# Surrogate-model predictions for known or invented materials (not calculations)

ML-r²SCAN+U run on Ti6Cd5Sn4O25 (space group P-1) finished: m_h* (DOS) = 5.7 m0
ML-r²SCAN run on ScHfAl4 (space group F-43m) finished: v_t = 4.28 km s⁻¹
ML-r²SCAN+U run on PbCo7F16 (space group C2), evaluated at temperature T = 300 K finished: % of heat-carrying phonon scattering from 4ph processes = 12.5
ML-r²SCAN+rVV10 and r²SCAN run on As4Sb2S9 (space group C2/c) finished: Fröhlich polaron coupling constant for holes = 1.65